Calculated results with some random noise added

approximate HSE06 gives the Al_Hf-Ti_Hf complex in Hf0.5Zr0.5O2 in hafnia's polar orthorhombic form, with Hf and Zr in alternate (001) planes (remark: Al_Hf–Ti_Hf can rearrange into a lower defect) a pair binding energy (Al_Hf(-1) + Ti_Hf(0) → Al_Hf–Ti_Hf(-1)) of 0.45 eV.

approximate HSE06 gives C on O's site next to Zn on Ga's site in β-Ga2O3 a binding energy (positive if they attract) (C_O(0) + Zn_Ga(-1) → C_O–Zn_Ga(-1)) of -0.59 eV.

approximate HSE06 gives a complex of a V_Ga vacancy and a F_i interstitial in wurtzite GaN (remark: v_Ga–F_i(-4) may not be converged; v_Ga–F_i can rearrange into a lower defect; F_i can rearrange into a lower defect) a binding energy (positive if they attract) (v_Ga(-3) + F_i(-1) → v_Ga–F_i(-4)) of -0.45 eV.

approximate HSE06 gives a complex of In in place of one Zn atom and substitutional Li on the Zn sublattice in zinc-blende ZnSe a binding energy, neutral complex from neutral partners of 3 eV.

approximate HSE06 predicts that Si on Ge's site next to a vacancy of Ge in rutile GeO2 (remark: Si_Ge–v_Ge can rearrange into a lower defect; v_Ge can rearrange into a lower defect) has a fixed-charge binding energy for Si_Ge(0) + v_Ge(-3) → Si_Ge–v_Ge(-3) of 0.47 eV.

approximate HSE06 gives the nearest-neighbour configuration of the O monovacancy and a single F atom replacing O in monoclinic ZrO2 in P21/c a reaction energy gain for F_O(+1) + v_O(+1) → F_O–v_O(+2) of -0.3 eV.

approximate HSE06 gives a complex of Te in place of one P atom and a Zn_Ga substitution in cubic GaP a binding energy (positive if they attract) (between neutral defects) of 3.15 eV.

approximate HSE06 gives Sc substituting for Hf paired with one Ti atom in place of a host Hf atom at nearest-neighbour distance in ferroelectric orthorhombic HfO2 a binding energy of the pair in charge state -3 of -0.09 eV.